Estimates, from a fitted model

Columns: ML-estimated fundamental gap [eV]; ML-estimated bulk modulus [GPa]; ML-estimated static dielectric constant; ML-estimated volume per atom [Å³]
NiNb2P2O11 (R-3m) | 3.30, 91, 11.3, 12.22
rhombohedral CsMn0.75Ge0.25I3 (R3m) | 2.52, 14.1, 9.1, 42.0
Rb2Pd3S4 | 1.66, 24.3, 10.2, 24.4
PbHgSnS4 | 1.78, 35.0, 47.3, 24.5
Ge(SO3)2 | 5.79, 20.5, 6.2, 14.21
AgCrBr4 | 1.76, 19.9, 6.8, 26.8
RuS1.2Se0.8 | 1.18, 173, 17.6, 15.69
Ge0.74V0.1974Ta0.0126O2 | 3.42, 75, 11.0, 12.56
Cu3NbS3.69Se0.31 | 2.50, 44.2, 6.3, 20.4
KLaSnS4 | 2.73, 24.7, 11.7, 27.7
SbTe4IF10 | 2.57, 21.1, 12.3, 20.6
Ba2As1.12Sb0.88S5 | 1.94, 30.3, 17.7, 27.6
rhombohedral Ga4HgSb4Te (R3m) | 0.48, 54, 17.7, 29.4
trigonal Fe0.17As0.1Zr0.9Se2 (P-3m1) | 0.66, 52, 24.2, 23.3
Lu0.15In0.85TeI | 1.74, 17.3, 10.5, 38.4
Sr2PdTiSe6 | 0.58, 51, 24.6, 24.4
Ag0.65Bi0.45Br0.2I1.8 | 1.62, 16.0, 15.0, 36.4
Ca3MoN4 | 2.66, 82, 12.8, 16.10
Se0.85Mo0.15 | 1.21, 17.5, 10.6, 25.7
LiPbBr2Cl | 3.38, 23.0, 25.1, 26.9
InAg1.75Sb3.45Bi2.3Se11 | 0.75, 40.2, 74, 26.5
INbSeO | 1.10, 33.4, 14.8, 24.5
AlSbWO6 | 3.32, 92, 34.8, 12.21
CuAlSN | 1.83, 115, 11.6, 13.93